Machine-learning estimates, not calculations

{"formula": "Pm-3m NiAl(110) on Pm-3m LaZn(100)", "xc": "ML-estimated r2SCAN+rVV10", "ideal work of separation (W_sep) [J/m²]": 2.5}
{"formula": "CaSO4(001)/Cu2ZnSiTe4(103) interface", "xc": "ML-estimated r2SCAN+rVV10", "ideal work of separation (W_sep) [J/m²]": 0.28}
{"formula": "Sr2B2O5(001)/LaTaO4(100) interface", "xc": "ML-estimated r2SCAN+rVV10", "ideal work of separation (W_sep) [J/m²]": 1.86}
{"formula": "Cd(0001)/MgO(001) interface", "xc": "ML-estimated r2SCAN+rVV10", "remark": "this method failed a lab check: a work of adhesion's change between two substrates", "separation work [J/m²]": 0.45}
{"formula": "Ba(110)/Nb2O5(100) interface", "xc": "ML-estimated r2SCAN+rVV10", "remark": "this method failed a lab check: a work of adhesion's change between two substrates", "separation work [J/m²]": 1.7}
{"formula": "FeAl3Si2(001)/InP(110) interface", "xc": "ML-estimated r2SCAN+rVV10", "remark": "this method failed a lab check: work of separation", "ideal work of separation (W_sep) [J/m²]": 1.83}
{"formula": "Cu3Ge(100)/HfTe3(001) interface", "xc": "ML-estimated r2SCAN+rVV10", "ideal work of separation (W_sep) [J/m²]": 0.82}
{"formula": "I41md NbAs(001) on P-3m1 Sm2O2S(0001)", "xc": "ML-estimated r2SCAN+rVV10", "remark": "this method failed a lab check: work of separation", "ideal work of separation (W_sep) [J/m²]": 2.51}
{"formula": "Al(111)/Y2SiO5(−111) interface", "xc": "ML-estimated r2SCAN+rVV10", "remark": "this method failed a lab check: a work of adhesion's change between two substrates", "separation work [J/m²]": 1.15}
{"formula": "monoclinic MoTe2(001)/PbSe(110) interface", "xc": "ML-estimated r2SCAN+rVV10", "remark": "this method failed a lab check: work of separation", "ideal work of separation (W_sep) [J/m²]": 0.39}
{"formula": "Fm-3m Co(100) on P3121 IrGe4(10-10)", "xc": "ML-estimated r2SCAN+rVV10", "ideal work of separation (W_sep) [J/m²]": 3.43}
{"formula": "t-ZrO2(100)/Fe2O3(01-12) interface", "xc": "ML-estimated r2SCAN+rVV10", "ideal work of separation (W_sep) [J/m²]": 1.87}